melt-quenched amorphous As₃₉In₁₁Se₅₀ by ML-DFT (r2SCAN) (remark: a learned potential made the glass) => εs 14.9
melt-quenched amorphous In₀.₄₅Zn₀.₃₃Ga₀.₂₂O₁.₃₃₅ by ML-DFT (r2SCAN) (remark: a learned potential made the glass) => εs 14.3
amorphous Al52Zr27Y17Hf4 oxynitride with 46% N by ML-DFT (r2SCAN) (remark: a learned potential made the glass) => εs 17.1
amorphous In66Ta34 oxide by ML-DFT (r2SCAN) (remark: a learned potential made the glass) => εs 17.9
melt-quenched amorphous Si₀.₄₂K₀.₃₂B₀.₂₃Li₀.₀₃O₁.₃₆ by ML-DFT (r2SCAN) (remark: a learned potential made the glass) => εs 5.50
melt-quenched amorphous Zr₀.₉₂La₀.₀₈OxNy (N/(N+O) = 0.18) by ML-DFT (r2SCAN) (remark: a learned potential made the glass) => εs 26.4
amorphous Ga50Mg29Zn21 oxide by ML-DFT (r2SCAN) (remark: a learned potential made the glass) => εs 11.1
melt-quenched amorphous Zr₀.₆₄Al₀.₃₆O₁.₈₂ by ML-DFT (r2SCAN) (remark: a learned potential made the glass) => εs 18.5
amorphous Ge27Te62Se11 by ML-DFT (r2SCAN) (remark: a learned potential made the glass) => εs 23.6
melt-quenched amorphous Si₀.₅₁B₀.₄₉OxNy (N/(N+O) = 0.42) by ML-DFT (r2SCAN) (remark: a learned potential made the glass) => εs 4.78
melt-quenched amorphous Si₀.₈₅Al₀.₁₂Y₀.₀₃O₁.₉₂₅ by ML-DFT (r2SCAN) (remark: a learned potential made the glass) => εs 4.34
melt-quenched amorphous Zr₀.₉₈Hf₀.₀₂O₂ by ML-DFT (r2SCAN) (remark: a learned potential made the glass) => εs 24.3
amorphous Al75Ta25 oxide by ML-DFT (r2SCAN) (remark: a learned potential made the glass) => εs 10.9
amorphous Co41B38Al21 oxide by ML-DFT (r2SCAN) (remark: a learned potential made the glass) => εs 7.9
amorphous C52Si35Hf13 oxide by ML-DFT (r2SCAN) (remark: a learned potential made the glass) => εs 5.12
melt-quenched amorphous Al₀.₄₁Mg₀.₃₉Hf₀.₂O₁.₄₀₅ by ML-DFT (r2SCAN) (remark: a learned potential made the glass) => εs 11.4
amorphous Bi68W32 oxide by ML-DFT (r2SCAN) (remark: a learned potential made the glass) => εs 22.2
melt-quenched amorphous Sn₀.₅₃Zn₀.₂₅Si₀.₂₂O₁.₇₅ by ML-DFT (r2SCAN) (remark: a learned potential made the glass) => εs 11.9
melt-quenched amorphous Pb₀.₅₇Ba₀.₃₈Bi₀.₀₅O₁.₀₂₅ by ML-DFT (r2SCAN) (remark: a learned potential made the glass) => εs 15.5
melt-quenched amorphous Al₀.₅₆Ge₀.₁₇Ba₀.₁₄Si₀.₁₃OxNy (N/(N+O) = 0.43) by ML-DFT (r2SCAN) (remark: a learned potential made the glass) => εs 10.3
amorphous Si66Co22B12 oxide by ML-DFT (r2SCAN) (remark: a learned potential made the glass) => εs 4.62
melt-quenched amorphous La₀.₇₃Hf₀.₂Zr₀.₀₇O₁.₆₃₅ by ML-DFT (r2SCAN) (remark: a learned potential made the glass) => εs 25.1
melt-quenched amorphous Zn₀.₅₃In₀.₂₆Sn₀.₂₁O₁.₃₄ by ML-DFT (r2SCAN) (remark: a learned potential made the glass) => εs 14.8
melt-quenched amorphous Al₀.₄₉Ca₀.₂₈P₀.₂₃O₁.₅₉ by ML-DFT (r2SCAN) (remark: a learned potential made the glass) => εs 8.0
melt-quenched amorphous Al₀.₅₄Hf₀.₂₇La₀.₁₉O₁.₆₃₅ by ML-DFT (r2SCAN) (remark: a learned potential made the glass) => εs 14.7
melt-quenched amorphous Zn₀.₅₇Te₀.₄₃O₁.₄₃ by ML-DFT (r2SCAN) (remark: a learned potential made the glass) => εs 15.7
amorphous In59Mg27Zr14 oxide by ML-DFT (r2SCAN) (remark: a learned potential made the glass) => εs 16.1
melt-quenched amorphous Li₀.₅₂Si₀.₃₈Al₀.₁O₁.₁₇ by ML-DFT (r2SCAN) (remark: a learned potential made the glass) => εs 6.51
melt-quenched amorphous As₃₄S₄₅Se₂₁ by ML-DFT (r2SCAN) (remark: a learned potential made the glass) => εs 8.9
melt-quenched amorphous Zr₀.₇₃La₀.₁₆Ti₀.₁₁O₁.₉₂ by ML-DFT (r2SCAN) (remark: a learned potential made the glass) => εs 24.3
melt-quenched amorphous La₀.₅₈Hf₀.₂₈Y₀.₀₇B₀.₀₇O₁.₆₄ by ML-DFT (r2SCAN) (remark: a learned potential made the glass) => εs 22.5
amorphous Ge13Si8Sb5Te74 by ML-DFT (r2SCAN) (remark: a learned potential made the glass) => εs 25.0